These calculated values have been blurred a little, so none is exact.

Approximate r2SCAN+rVV10 with HSE06 band edges puts the hole barrier for a NiTe2 contact to 1L PdS2 (remark: this method failed a lab check: a barrier's change between two contacts, against spectra) at 1.78 eV.
Estimated segregation energy at the deepest site for Pb in Ru at 400 K (approximate r2SCAN): -1.37 eV.
Our approximate r2SCAN estimate of the free energy of segregation to grain boundaries for a solid solution of copper in platinum at a temperature of 500 K is -0.1 eV.
The value we adopt for the approximate r2SCAN energy relative to the main interface site (as an interstitial, in the interior of Si0.5Ge0.5) of F as an interstitial at the interface of Si0.5Ge0.5 on Si(111) (1.95×10¹⁴ per cm²) (remark: the alloy is an ordered stand-in) is about 0.00 eV.
